Estimated by a model fitted to DFT

* α-Al2O3, first-neighbour pair formed by one Be atom in an interstitial position and a vacancy left by a missing O atom: ML-estimated HSE06 association energy for v_O(0) + Be_i(+1) → v_O–Be_i(+1) 2.37 eV
* diamond, substitutional Ti on the C site directly beside Hf at a site normally held by C: surrogate HSE06 (remark: shallow levels aren't counted) 0/-1 level below the conduction band minimum 1.05 eV
* wurtzite GaN in P63mc, Al on Ga's site next to Ba on Ga's site: ML-estimated HSE06 binding energy for Al_Ga(0) + Ba_Ga(+1) → Al_Ga–Ba_Ga(+1) 0.22 eV
* zinc-blende SiGe, Al on Ge's site next to a vacancy of Si, an ordered alloy: estimated HSE06 (remark: shallow levels aren't counted) (-1/-2) level measured from the valence band maximum 0.77 eV
* HfZrO4 in Pc, +3 state of interstitially diffusing Sc, ordered ferroelectric: surrogate r2SCAN rate-limiting migration barrier 2.37 eV
* quartz-type GeO2, complex of Nb occupying one Ge site and Nb occupying one Ge site at nearest-neighbour separation: ML-HSE06 (remark: shallow levels aren't counted) transition level above valence band (+1/0) 4.43 eV
* monoclinic HfO2, single Sn atom replacing Hf and substitutional Mo on the Hf site side by side: ML-predicted HSE06 pair binding energy at total charge -2 0.12 eV
* zircon-type HfSiO4, substitutional Mg on the Hf sublattice next to a missing Si atom: ML-HSE06 binding energy (positive if they attract) (Mg_Hf(-2) + v_Si(0) → Mg_Hf–v_Si(-2)) 0.44 eV
* zinc-blende GaAs in F-43m, nearest-neighbor pair of a beryllium atom occupying a gallium site and barium replacing a gallium atom: surrogate HSE06 (remark: shallow levels aren't counted) 0/-1 charge-state transition energy above the VBM 0.45 eV
* 4H-SiC, complex of arsenic in place of one silicon atom and sulfur substituting for carbon: ML-predicted HSE06 (remark: shallow levels aren't counted) thermodynamic +3/+2 level above the valence band 1.29 eV
* fluorite CaF2, V_F-Ni_i complex: estimated HSE06 binding energy (positive if they attract) (Fermi level at mid-gap) 0.26 eV
* InP, interstitial Au carrying total charge -1, zinc-blende: ML-estimated r2SCAN migration barrier 0.71 eV
* bixbyite In2O3, nearest-neighbour pair of substitutional Re on the In site and substitutional F on the O site: estimated HSE06 charge-conserving binding energy for F_O(+1) + Re_In(+1) → F_O–Re_In(+2) -0.41 eV
* monoclinic ZrO2, In-on-Zr substitution adjacent to F at an interstitial site: surrogate HSE06 (remark: shallow levels aren't counted) energy of the 0/-2 transition above the valence band top 1.69 eV
* monoclinic Ga2O3, Mo on Ga's site next to interstitial O: surrogate HSE06 association energy for Mo_Ga(0) + O_i(0) → Mo_Ga–O_i(0) 1.49 eV
* ZnSe in F-43m, Cr_i^+1, zinc-blende: ML-HSE06 energy barrier for diffusion (excluding formation) 0.57 eV